ML estimates:

At the ML-HSE06 level, the point defect v_F in monoclinic PbGaF₅ in #15 (remark: further charges may be stable) shows an ε(0/−) − E_v of 4.64 eV.